These calculated values have been blurred a little, so none is exact

Formula & Case & Method & Result \\
\hline
θ-aluminum(III) oxide & defect pair of Hf replacing Al and N replacing O & approximate hybrid DFT (HSE06) & association energy (isolated defects minus complex) for (Hf$_{\mathrm{Al}}$-N$_{\mathrm{O}}$)[0] from Hf$_{\mathrm{Al}}$[+1] + N$_{\mathrm{O}}$[-1] 0.58 eV \\
monoclinic hafnium(IV) oxide & Ta replacing Hf & approximate hybrid DFT (HSE06) & (0/-1) defect level above the top of the valence band 5.37 eV \\